Estimates, from a fitted model

ML-estimated band-gap energy [eV]:
Ca₀.₀₃Nd₆NiGe₁.₉₇S₁₄ 2.00
Na2RhO3 0.52
BaMn₂Fe₂O₈ 1.46
Pb₀.₅₇Sr₀.₄₃Se 1.41
LiNd₂TaO₆ 4.58
Cs₃Bi₁.₃Sb₀.₇Br₉ 2.42
Sb0.2Bi0.8SeI 1.35
Li₄Hg₅Te₄Se₃ 1.01
Cs₂AgIn₀.₁₆Al₀.₈₄F₆ 5.32
MgZr0.79Ti0.21O3 4.30
C₅S₃O₅Cl 3.86
La₀.₀₃Tb₀.₉₇SbSe₂F₂ 1.71
Cd3Fe2Br2O5 2.07
InHg₄As₃.₂₁Br₂.₇₉ 1.65
Li₂Re₃Se₆ 0.69
PbS₀.₀₄O₀.₉₆ 2.12
Ba₂Mg₃P₂O₂ 2.16
Bi₃Sb₂ITe₇ 0.28
Li5Sm(MoO4)4 3.64
Mo₀.₂S₀.₈O₃ 3.34
Cs₂Mo₄.₇W₀.₃O₁₆ 2.85
Zr₂Cr₃Ag₃Pd₃Se₁₆ 0.31
Sr₀.₀₉Ba₂.₉₁SiI₂ 0.94
Mn5Te4Br2O12 3.21
Cu₂Hg₀.₉Zn₀.₁SnTe₄ 0.44
InCl₃ 5.10
Sr₇Mg₈As₁₀ 1.58
CuO7S2V 2.38
FeGa₂.₉₄Al₀.₀₆ (P4₂/mnm, tetragonal) 0.42
AlGeTe 1.47
Tl2Te2.94S0.06 0.64
KRhO₂ 1.85